PdAu2SiSe4 (space group Ibam), V_Pd defect by ML-HSE (remark: further charges may be stable) → transition level ε(0/-) measured from the VBM 0.43 eV
silicon diselenide (SiSe2) (space group P21/c), B_Si defect by ML-HSE (remark: further charges may be stable) → transition level ε(0/-) measured from the VBM 0.85 eV
ScBiSe3 (space group P21/m), Ir on Bi's site by ML-r2SCAN+rVV10 with HSE06 band edges (remark: further charges may be stable) → transition level ε(0/-) measured from the VBM 0.83 eV
GeSi2S6 (space group C2/c), Ge on S's site by ML-DD-RSH-CAM (remark: further charges may be stable) → transition level ε(0/-) measured from the VBM 2.52 eV
BaSr2MgSi2O8 (space group P-3m1), Al_Si defect by ML-DD-RSH-CAM (remark: further charges may be stable) → transition level ε(0/-) measured from the VBM 2.42 eV
SrLaSbTe (space group R3m), Li_Sr defect by ML-HSE (remark: further charges may be stable) → transition level ε(0/-) measured from the VBM 0.02 eV
Ba3In2O6 (space group I4/mmm), N_O defect by ML-HSE (remark: further charges may be stable) → transition level ε(0/-) measured from the VBM 1.90 eV
Ag2CdGeTe2Se2 (space group C2), Sb_Te defect by ML-r2SCAN+rVV10 with HSE06 band edges (remark: further charges may be stable) → transition level ε(0/-) measured from the VBM 0.41 eV